Output of a DFT surrogate for known or invented materials (not simulated directly).

compound & space group & system & functional & surface energy per unit area [J/m^2] \\
\hline
Ti2VFeAs2 & P2_1/m, no. 11 & (100) surface plane & ML-r²SCAN+rVV10 & 2.11 \\
Cu2GeSe3 & Imm2 & (011) surface & ML-r²SCAN & 0.34 \\
Ta10Si7 & P-31m & (10-11) surface & ML-r²SCAN & 2.39 \\
LiZn$_{2}$AlTe$_{4}$ & I-42m, tetragonal & (001) slab & ML-r²SCAN+rVV10 & 0.50 \\
ZnInGaO4 & Imma & (110) surface & ML-r²SCAN & 1.19 \\
Ag3ZnAl2 & P4/mmm & (100) surface & ML-r²SCAN & 0.99 \\
Pt$_{7}$Al & Fm-3m, cubic & (110) slab & ML-r²SCAN & 1.92 \\
V7ReTc2P12W & C2/c & (001) surface & ML-r²SCAN & 1.73 \\
ReSSn & I4mm, tetragonal & (110) slab & ML-r²SCAN & 0.73 \\
Au$_{12}$Zn$_{7}$Al$_{2}$ & P-3, trigonal & (10-10) slab & ML-r²SCAN & 0.87 \\
Ba$_{6}$SrBi$_{3}$F$_{8}$ & P4mm, tetragonal & (001) slab & ML-r²SCAN+rVV10 & 0.55 \\
C2GaS3 & Cc & (101) surface & ML-r²SCAN & 0.15 \\